{"compound": "Ti8BN7", "space_group": "Fm-3m", "method": "ML-r2SCAN meta-GGA", "ΔHf [eV per atom]": -1.79}